Estimated by a model fitted to DFT

Formula; Functional; Work of separation (WoS) [J m-2]
orthorhombic CuTe(001)/pyrite-type PdSb2(111); estimated r²SCAN+rVV10; 0.9
R-3m Sb2Te2Se(0001) on R-3m AgScO2(0001); estimated r²SCAN+rVV10; 0.9